Surrogate-model predictions

Nb (110) [Im-3m] on top of TaN (10-10) [P-62m] | estimated r2SCAN+rVV10 | separation work 5.1 J/m^2